Estimated by a model fitted to DFT

| Crystal | Space group | System | Theory | Migration barrier [eV] |
|---|---|---|---|---|
| monoclinic ZrO$_2$ | - | aluminum interstitial migration, q = +1 | ML-estimated HSE | 2.44 |
| 3C-SiC | - | migration of the $\mathrm{Co_{C}}$–$\mathrm{V_{C}}$ pair, q = -1 | estimated r²SCAN | 4.54 |
| C | Fd-3m | vanadium migration by the vacancy mechanism, diamond-cubic, on C's site, paired with a vacancy of C, charge -1 | ML-estimated HSE | 8.3 |
| monoclinic HfO$_2$ | - | migration of the $\mathrm{Se_{O}}$–$\mathrm{V_{O}}$ pair, q = -2 | ML-estimated r²SCAN | 3.52 |
| zircon-type ZrSiO$_4$ | - | palladium interstitial migration, q = 0 | ML-estimated r²SCAN | 0.14 |
| ZnSe | - | molybdenum interstitial migration, q = +1 | ML-predicted r²SCAN | 0.85 |
| YF3 | Pnma | Ta migration by the interstitial mechanism, orthorhombic, charge +3 | estimated HSE | 2.01 |
| GaP | F-43m | Te migration by the vacancy mechanism, zinc-blende, on P's site, paired with a vacancy of P, charge 0 | ML-predicted HSE | 3.03 |
| rutile GeO$_2$ | - | migration of the $\mathrm{S_{O}}$–$\mathrm{V_{O}}$ pair, q = +2 | estimated HSE | 2.53 |
| CdTe | - | phosphorus interstitial migration, q = 0 | ML-r²SCAN | 0.62 |